{"compound": "Li2ZnGeTe2S2", "space_group": "Pmn21", "system": "In on Zn's site", "method": "ML-HSE06", "remark": "further charges may be stable", "(+/0) thermodynamic transition level above the valence band edge [eV]": 1.65}
{"compound": "LaScO3/Ba0.5Pb0.5Hf0.25Ge0.75O3 on SrTiO3(001)", "method": "an ML model of a dielectric-dependent hybrid+SOC", "remark": "this method failed a lab check", "CBO (Ba0.5Pb0.5Hf0.25Ge0.75O3 − LaScO3) [eV]": -2.53}
{"compound": "Sc2NiGa", "space_group": "Fm-3m", "method": "ML-r2SCAN", "intraband plasma frequency [eV]": 4.61}
{"compound": "LiZn2GaO4", "space_group": "Pmn2_1", "method": "ML-r2SCAN", "shear elastic modulus [GPa]": 47.3}
{"compound": "EuMgF2", "space_group": "R-3m", "method": "ML-r2SCAN", "remark": "without LO-TO splitting", "highest phonon wavenumber at q = 0 (without LO–TO splitting) [cm^-1]": 393}
{"compound": "NaScO2", "space_group": "Pna21", "system": "(100) surface", "method": "ML-r2SCAN", "VBM depth below vacuum [eV]": 4.56}
{"compound": "Ba6Pt2Zn", "space_group": "C2/m", "system": "(110) face", "method": "ML-r2SCAN", "WF [eV]": 2.31}
{"compound": "HfBe3SiN4", "space_group": "P21", "method": "ML-r²SCANh", "static εr": 15.8}
{"compound": "ThInAs2", "space_group": "P2_1/m", "system": "(11-2) face", "method": "ML-r2SCAN", "WF [eV]": 3.87}
{"compound": "Re3Be/a-ZrO2 interface", "method": "ML-r2SCAN", "remark": "a learned potential made the glass", "unrelaxed work of adhesion [J/m2]": 3.07}
{"compound": "amorphous Si18Ge9As2Te71", "method": "ML-r²SCAN+D3", "remark": "a learned potential made the glass", "formation energy E_f [eV/atom]": 0.05}
{"compound": "amorphous Ti67Mg24Hf9 oxide", "method": "ML-r²SCAN+rVV10", "remark": "a learned potential made the glass", "ΔEf [eV/atom]": -3.30}